Surrogate-model predictions

ML-predicted r2SCAN+rVV10 predicts that Fm-3m VN(100) on I4/mmm TiGa3(112) has a separation work of 1.58 J m⁻².
ML-predicted r2SCAN+rVV10 gives R32 Ni3S2(01-12) on Fm-3m Ag(110) a separation work of 2 J m⁻².
ML-predicted r2SCAN+rVV10 gives hexagonal Pm(0001) on top of fcc Pt(111) a separation work of 4.82 J m⁻².
ML-predicted r2SCAN+rVV10 gives β-Mo2N(001) on top of orthorhombic BaCl2(100) (remark: this method failed a lab check: work of separation) a separation work of 0.63 J m⁻².
ML-predicted r2SCAN+rVV10 predicts that P6/mmm YGa2(10-11) on Fm-3m ScAs(100) has a separation work of 1.54 J m⁻².
ML-predicted r2SCAN+rVV10 predicts that orthorhombic Ru5Si3(010) on top of rhombohedral CaPtF6(01-12) (remark: this method failed a lab check: work of separation) has a separation work of 1.08 J m⁻².
ML-predicted r2SCAN+rVV10 predicts that P42/mnm V8N(100) on P213 CoSi(110) has a separation work of 4.71 J m⁻².
ML-predicted r2SCAN+rVV10 predicts that the Al(001)/rhenium trioxide-type ReO3(110) interface (remark: this method has passed no lab check, and failed one on pairs that react) has an ideal work of separation (W_sep) of 1.59 J m⁻².
ML-predicted r2SCAN+rVV10 predicts that Pnnm FeSe2(101) on I-42d MgSiAs2(101) has a separation work of 0.74 J m⁻².
ML-predicted r2SCAN+rVV10 gives C2/m Pt3Si(110) on R-3 ZnPtF6(01-12) (remark: this method failed a lab check: work of separation) a separation work of 0.95 J m⁻².
ML-predicted r2SCAN+rVV10 predicts that orthorhombic ScAlN2(100) [wurtzite (11-20)] on top of rock-salt MgO(100) has a separation work of 0.82 J m⁻².
ML-predicted r2SCAN+rVV10 predicts that hexagonal Ta2GaC(0001) on top of hexagonal NdGa2(10-11) has a separation work of 3.45 J m⁻².